Machine-learning estimates for possibly hypothetical materials (not simulated directly):

With ML-r2SCAN meta-GGA, we obtain for Zn as a dilute alloying solute in Cu a ΔH_sol (elemental solute reference) of -0.26 eV. With ML-r2SCAN+U, we obtain for BiFeO(SbO4) [P-1] an E_f of -1.53 eV atom⁻¹.